Ni3SnGe(21-30) surface in P-6m2; ML-RPBE; adsorption energy of O by RPBE: 0.60 eV
Fe2RuPt3Rh3(01-12) surface in R3; an ML model of the study of adsorption in HSE06 (starting from r2SCAN's structures); adsorption energy of OH by HSE06: -0.07 eV
YRuSi(01-12) surface in R-3m; ML-r²SCAN; adsorption energy of H by r2SCAN: -0.98 eV
HfSi6(230) surface in Pmn2_1; ML-r²SCAN; adsorption energy of CO by r2SCAN: -1.28 eV
BaGa2Si2(131) surface in Cmcm; an ML model of the study of adsorption in HSE06 (starting from r2SCAN+rVV10's structures); adsorption energy of H by HSE06: -0.36 eV
Ba3Ir2O in C2/c, (110) surface; ML-r²SCAN; adsorption energy of F by r2SCAN: -2.64 eV
Li3Pt3S2 in Cmcm, (110) surface; ML-RPBE; adsorption energy of S by RPBE: -0.87 eV
Al4SnN3(211) surface in Pm-3m; ML-RPBE; adsorption energy of C by RPBE: 3.08 eV
Y2Ga3Ru3B4(0001) surface in P6/mmm; ML-RPBE; adsorption energy of H by RPBE: -0.59 eV
La6Rh3Pd in R3, (01-12) surface; ML-r²SCAN; adsorption energy of NH3 by r2SCAN: -0.77 eV
Ti2SnC(100) surface in Pmma; ML-r²SCAN; adsorption energy of H by r2SCAN: -0.67 eV
InCoNiPd2(010) surface in Fmm2; ML-RPBE; adsorption energy of H by RPBE: -0.18 eV
Ag2HgSnTe4 in I-42m, (001) surface; an ML model of the study of adsorption in HSE06+D4 (starting from r2SCAN+rVV10's structures); adsorption energy of O by HSE06+D4: 1.96 eV
TiFe3 in P63/mmc, (0001) surface; ML-RPBE; adsorption energy of CO by RPBE: -1.76 eV
GdPd2Zn3(10-10) surface in P6/mmm; ML-RPBE; adsorption energy of H by RPBE: -0.38 eV
PtCu4Si(20-1) surface in C2/m; an ML model of the study of adsorption in HSE06+D4 (starting from r2SCAN's structures); adsorption energy of H by HSE06+D4: -0.40 eV